Estimates, from a fitted model

For each compound: ML-estimated bulk modulus K [GPa]; ML-estimated highest zone-centre phonon frequency [cm⁻¹]
Co4Sb7.87Sn4.13, 90 237
Zr6Te5O, 100 343
CaTiGe3O9, 110 926
MgH2SeO5, 48 2611
Na3Cr(VO4)2, 71 904
K2CeV2O8, 47 897
gadolinium oxide (GdO2), 160 745
tantalum tungsten boride (Ta0.2W0.8B), 340 689
MoZr2Mg4SrN8, 120 829
calcium zirconium sulfide (Ca2Zr4S), 71 346
Ho3K2P3Cl2O18, 58 1222
Ni2CrO3F4, 58 912
CsNO2, 16 1345
tungsten boride (W3B), 360 522
calcium indium phosphide (Ca2In5P5), 61 301
tetragonal Ba3TeFe0.3Co0.7S6.76 (I4/mmm, #139), 39 425
nickel nitride (NiN3), 78 1768
RbCo(SiO3)2, 76 1084
Mn2Zr2Ge0.12N2.88, 180 608
TeC6O6, 11 2185
cadmium germanide (Cd2Ge), 59 144
potassium sodium indium telluride (K0.92Na0.08InTe2), 19 192
Cu1.11V0.027Mn0.873As0.99, 80 248
SbSP, 24 446